Q: What does ML-PBEsol give for Ba3Zn2Sn2 (P4/mmm)?
A: The electron-phonon resistivity at 300 K is 94 uOhm cm.

Q: What does ML-r2SCAN on a learned potential's paths give for Va_N migration in chromium mononitride (P-6m2, no. 187) (path: the easiest)?
A: The migration barrier Em is 2.09 eV.

Task: estimate the ML-r2SCAN with HSE06 band edges result for the point defect H_i in Ba2LaAg5S6 (C2/m, no. 12) (defect formation energy minimized over growth conditions) (remark: further charges may be stable).
Answer: ΔHf (EF = E_VBM + Eg/2) 1.47 eV

Task: estimate the ML-r2SCAN with HSE06 band edges result for the AlN (0001)/NbGe2 interface (remark: this method failed a lab check).
Answer: electron Schottky barrier 2.59 eV

Task: estimate the ML-r2SCAN with hybrid band edges result for amorphous Si2Tm2O7 on GaN (remark: a learned potential made the glass; this method failed a lab check; 4f levels left out).
Answer: CBM of Si2Tm2O7 relative to GaN 2.83 eV

Q: What does ML-HSE06 give for thorium oxide (Pmmn, no. 59)?
A: The formation enthalpy is -3.85 eV atom⁻¹.

Task: estimate the ML-r²SCAN result for the (151) surface of La2Rh (Cmcm).
Answer: work function 2.66 eV

Q: What does ML-r²SCAN give for LaYCu2Si2 (P-3m1, no. 164)?
A: The unscreened plasma frequency is 2.83 eV.

Task: estimate the ML-r2SCAN+rVV10 with HSE06 band edges result for the NbSe2/1L SnS contact (remark: this method failed a lab check).
Answer: electron Schottky barrier 1.87 eV

Task: estimate the ML-HSE06+D3 result for RuSF2 (C2/m, no. 12).
Answer: estimated bandgap 1.85 eV

Q: What does ML-r²SCAN give for YCu5Ga (P4/mmm, no. 123)?
A: The formation enthalpy is -0.12 eV atom⁻¹.

Q: What does ML-HSE06 give for the point defect N_O in spinel magnesium orthosilicate (remark: further charges may be stable)?
A: The (0/1-) acceptor level above the valence band is 3.32 eV.

Q: What does ML-r2SCAN+rVV10 give for non-crystalline Se48Pb29S23 (remark: a learned potential made the glass)?
A: The Young's modulus is 19.6 GPa.

Q: What does ML-r2SCAN+rVV10 give for C6H14N8O2 (C2/c, no. 15)?
A: The estimated bandgap is 4.42 eV.

Q: What does ML-r2SCAN with hybrid band edges, after melting in r2SCAN give for amorphous Mg2N2O7/Si (remark: this method failed a lab check)?
A: The CBM of Mg2N2O7 relative to Si is 1.69 eV.

Q: What does ML-r²SCAN give for Rb2YPd5As2 (P-31c)?
A: The shear modulus is 14.9 GPa.

Task: estimate the ML-r2SCAN+rVV10 result for Ti4TaWRe2Cd2 (P4mm, no. 99).
Answer: unscreened plasma frequency 3.61 eV

Task: estimate the ML-HSE06 result for BiAgS2 (R-3m, no. 166).
Answer: ε∞ 12.8

Task: estimate the ML model of a dielectric-dependent hybrid with spin–orbit coupling result for the YSc0.5Al0.5O3/KNb0.5Ta0.5O3 interface on SrTiO3(001) (remark: this method failed a lab check).
Answer: VBM of YAl0.5Sc0.5O3 relative to KTa0.5Nb0.5O3 -0.08 eV

Task: estimate the ML-r²SCAN result for Zn19Ge4As10 (P-3m1, no. 164).
Answer: bulk modulus B 65 GPa

Task: estimate the ML-HSE06 with spin–orbit coupling result for the Al0.25Ga0.75As0.625P0.375/Ga0.6875Al0.3125As interface on GaP0.625Sb0.375(001) (remark: this method failed a lab check).
Answer: CBM of Al0.3125Ga0.6875As relative to Al0.25Ga0.75As0.625P0.375 -0.06 eV

Q: What does ML-r2SCAN with HSE06 band edges give for the point defect O_i in Y3O4I (Cmcm, no. 63) (defect formation energy minimized over growth conditions) (remark: further charges may be stable)?
A: The ΔHf (EF = E_VBM + Eg/2) is 1.45 eV.

Q: What does ML-r2SCAN+rVV10 give for non-crystalline Ge46Se40Te14 (remark: a learned potential made the glass)?
A: The formation energy relative to the pure elements is -0.08 eV atom⁻¹.

Q: What does ML-HSE06 with spin–orbit coupling give for In0.5625Al0.25Ga0.1875As/Zn0.25Cd0.3125Mg0.4375S0.75Se0.25 on Zn0.25Cd0.3125Mg0.4375S0.75Se0.25(001) (remark: this method failed a lab check)?
A: The CBM of Zn0.25Cd0.3125Mg0.4375S0.75Se0.25 relative to In0.5625Al0.25Ga0.1875As is 0.25 eV.

Q: What does ML-r2SCAN+U and HSE06 give for SrLaMnBiO6 (P1, no. 1)?
A: The ε∞ is 6.29.

Task: estimate the ML-r2SCAN+rVV10 with HSE06 band edges result for Pmc21 AlInN2(110) [wurtzite (10-10)] on R-3m Bi2GeTe4(0001).
Answer: VBM of AlInN2 relative to Bi2GeTe4 -0.74 eV

Task: estimate the ML-r2SCAN+rVV10 result for α-SrBr2 (110) deposited on hexagonal MoSe2 (0001) (remark: this method failed a lab check).
Answer: work of separation W_sep 0.23 J m⁻²

Q: What does an ML model of the study of adsorption in HSE06 (starting from r2SCAN's structures) give for the (110) surface of Sr8Sn2As3N6 (I-43m)?
A: The Ead of O using HSE06 is -0.46 eV.

Q: What does ML-r2SCAN+rVV10 give for two-layer TaSe2I2 (remark: this method failed a lab check)?
A: The ideal work of separation is 0.233 J m⁻².

Q: What does ML-r²SCAN give for HgBF4 (R-3m)?
A: The mh is 2.75 m_e.

Task: estimate the ML-r²SCAN result for MnNi12Ga3 (P4/mmm, no. 123).
Answer: formation enthalpy -0.25 eV atom⁻¹

Q: What does ML-r²SCAN give for amorphous ZrO2 covered by crystalline Ta3MoN4, with 7 interfacial O atoms per nm² (remark: a learned potential made the glass)?
A: The work of adhesion Wad for rigid separation is 4.35 J m⁻².